Estimates, from a fitted model

# ML-estimated lattice constant a [Angstrom]; ML-estimated melting temperature [K]
CrGaAlBi [F-43m]: 5.83 934
AgSrN [P6₃/mmc]: 4.57 1291
Bi₁.₉₂MnSe₄Tm₀.₀₈ [R-3m]: 4.38 1091
Hf₁.₉Zr₀.₁CSe [P6₃/mmc]: 3.42 2945
Ta₁.₃Ti₁.₇AlC₂ [P6₃/mmc]: 3.07 2566
Tb₀.₈₈Y₀.₁₂RhIn₅ [P4/mmm]: 4.57 1390
CuMgSm₄ [F-43m]: 12.0 941
Ir₀.₅₈Pd₀.₄₂ [Fm-3m]: 4.56 2037